These calculated values have been blurred a little, so none is exact.

In the case of crystalline Ti3MoN4 on amorphous Al2O3, with 2 O/nm² at the interface (remark: a learned potential made the glass), the unrelaxed work of separation from approximate DFT (r2SCAN) is about 2.80 J/m².
For the binding energy (positive if they attract) (C_O(0) + H_i(+1) → C_O–H_i(+1)) for a H–C defect pair (H_i–C_O) in α-quartz SiO2, the approximate hybrid DFT (HSE06) value is about 0.86 eV.
Next is a film of La2O2S(0001) (P-3m1) on Y2O3(110) (Ia-3), where approximate r2SCAN+rVV10 with HSE06 band edges puts the valence offset (film less substrate) at 0.7 eV.
The valence offset (film less substrate) obtained with approximate r2SCAN+rVV10 with HSE06 band edges for a film of AlF3(11-20) (R-3c) on Bi2Se3O10(110) (C2/c) is about -3.5 eV.
Approximate r2SCAN (VASP, unrelaxed) puts the segregation energy from the bulk for substitutional Ga on Si site 3 of plane 2, with 4 Si nearest neighbors, in sample 1 of an amorphous Ti0.33Si0.67 contact to Si at -0.65 eV.
The approximate r2SCAN with HSE06 band edges data give the hole barrier for TaAl3 on GaAs(001) (remark: this method failed its lab check) as 0.7 eV.
For the Ge-site Al impurity in the amorphous overlayer of the Ti0.50(Si,Ge)0.50/Si0.5Ge0.5 contact (wide sample #4, site #15, neighbors Ti ×5, Ge ×2, Si ×2), we find the approximate HSE06 + spin-orbit coupling segregation energy from the bulk to be about -0.90 eV.
The table lists the approximate HSE06 + spin-orbit coupling electron barrier from the first layer into the second for the InAs/GaSb0.9375As0.0625 interface (substrate: GaSb(001)) as 0.83 eV.
Approximate hybrid DFT (HSE06) | the Si0.75Ge0.25/Si(001) heterostructure with an interfacial Ge or Si atom replaced by Tl (sheet concentration of 1.69×10¹⁴ atoms/cm²) (remark: the alloy is an ordered stand-in) | partition energy (inside Si0.75Ge0.25 less inside Si) | -0.3 eV
Within the approximate DFT (r2SCAN) approximation, the lowest energy found relative to the nearest pair (charge 0, 3.85 Å apart) for a N–Ga defect pair (N_Si–Ga_Si) in Si takes the value 0.90 eV.
Next is an Y–C defect pair (Y_Zr–C_O) in ordered Hf0.5Zr0.5O2 (Pc, compositionally ordered alloy), where approximate hybrid DFT (HSE06) puts the binding energy (positive if they attract) (between neutral defects) at about 2.8 eV.
Question: For the AlAs/GaAs(001) heterojunction with an interfacial C_As defect (sheet concentration of 0.78×10¹⁴ atoms/cm²), what is the segregation energy (from the interior of AlAs) in approximate DFT (r2SCAN)? Answer: about -0.2 eV.
Next is P21/m TiS3(001) on Fm-3m SrCl2(110), where approximate r2SCAN+rVV10 puts the work of separation at 0.35 J/m².
The value we adopt for the approximate hybrid DFT (HSE06) binding energy (positive if they attract) (between neutral defects) of Al on Si's site next to interstitial Cu in diamond cubic Si (Fd-3m) is about 1.6 eV.
